ML-DFT-r2SCAN gives Ag2AlSb2 (P-1, No. 2) a plasma frequency of 3.83 eV.
ML-DFT-r2SCAN predicts that K4Mg3Al3ZnInSe12 (Cmcm, No. 63) has an estimated band gap of 2.27 eV.
ML-DFT-r2SCAN gives BaMgAgAl (R3m, No. 160) a shear modulus of 17.1 GPa.
ML-r²SCAN+rVV10 with HSE06 band edges predicts that CuPd(110) on MgO(001) (rock salt structure) has an electron barrier of 3.85 eV.
ML-r²SCAN+rVV10 gives LiCaAl2SbTe3 (Cm, No. 8) a shear modulus of 17.9 GPa.
ML-r²SCAN+rVV10 with HSE06 band edges gives C2/m TiO(20-1) on top of Pnnm FeSe2(101) (remark: this method failed a lab check) an electron barrier of 1.08 eV.
ML-DFT-HSE06 predicts that SbY7O12 (P1, No. 1) has an estimated band gap of 3.64 eV.
ML-HSE06 with spin–orbit coupling predicts that Al0.3125Ga0.6875Sb/In0.125Al0.875P on AlAs(110) (remark: this method failed a lab check) has a hole barrier from the first layer into the second of 1.84 eV.